Estimates, from a fitted model

For each compound: ML-estimated fundamental gap [electronvolts]; ML-estimated formation enthalpy [eV/atom]
GeSe₀.₂₅S₀.₇₅ (Pnma) | 1.5 -0.34
Pb₀.₄Ca₀.₂₇Mg₀.₀₃Sr₀.₃WO₄ (I4₁/a) | 4.1 -2.41
Ba9 Ni8 O24 | 1.0 -1.95
BaCaGeO4 | 5.3 -2.89
Ca₀.₀₅Eu₀.₉₅Cd₂P₂ | 1.2 -0.76
Pb0.4Ba0.6SbO2I | 2.9 -1.70
Bi3 Li25 O18 | 3.5 -1.91
Cs2AgBiBr3.31I2.69 | 2.1 -1.13
Ga2 Ge1 Li2 Te6 | 1.1 -0.54
K₀.₇Rb₀.₃In₅S₆ | 2.2 -0.81
K0.97Cs0.03N3H8 | 4.2 -0.27
dipotassium hexachlororuthenate (K₂RuCl₆) | 1.8 -1.48
B₀.₉₅P₀.₀₅ | 2.3 -0.18
Cl1 I1 Pb1 | 3.1 -0.92
P₀.₁As₀.₉ | 0.59 0.00
Sm₀.₀₄Ho₀.₉₆O₂ (Fm3̄m) | 4.6 -3.39